Estimated by a model fitted to DFT

CaWO$_{4}$(001)/Tl(0001) interface; surrogate r2SCAN+rVV10 (remark: this method failed a lab check: a work of adhesion's change between two substrates); interfacial work of separation: 0.36 J m-2
orthorhombic YGe(111) deposited on cubic ZrRu(100); surrogate r2SCAN+rVV10; interfacial work of separation: 3.46 J m-2
CsCl-type PrCd(100) deposited on cubic LaMg(100); surrogate r2SCAN+rVV10; interfacial work of separation: 2 J m-2
perovskite Ti$_{3}$AlN(111) deposited on SiO$_{2}$(101) [P4$_{1}$2$_{1}$2]; surrogate r2SCAN+rVV10 (remark: this method failed a lab check: work of separation); interfacial work of separation: 2.94 J m-2
NaCl-type LaBi(100) deposited on cubic ScPt(110); surrogate r2SCAN+rVV10; interfacial work of separation: 1.58 J m-2
trigonal ZrTe$_{2}$(0001) deposited on orthorhombic Ag$_{2}$SO$_{4}$(001); surrogate r2SCAN+rVV10 (remark: this method failed a lab check: work of separation); interfacial work of separation: 0.4 J m-2
Im-3m Ra(110) on Pm-3n Nb3Au(100); surrogate r2SCAN+rVV10; interfacial work of separation: 1.83 J m-2
P-6m2 WC(10-10) on Pm-3n V3Si(100); surrogate r2SCAN+rVV10; interfacial work of separation: 5.33 J m-2
bcc Na(110) deposited on monoclinic MgV$_{2}$O$_{6}$(001); surrogate r2SCAN+rVV10 (remark: this method failed a lab check: work of separation); interfacial work of separation: 1.11 J m-2
orthorhombic Y$_{3}$Ge$_{5}$(001) deposited on orthorhombic YGe$_{3}$(010); surrogate r2SCAN+rVV10; interfacial work of separation: 2.25 J m-2
Pm-3n V3Sb(100) on C2/m TaTe2(20-1); surrogate r2SCAN+rVV10; interfacial work of separation: 1.62 J m-2
fcc Ac(111) deposited on orthorhombic PtSi(100); surrogate r2SCAN+rVV10; interfacial work of separation: 3.15 J m-2